The room-temperature ML-estimated direct energy gap for GeSe0.8S0.2 is approximately 1.47 electron volts.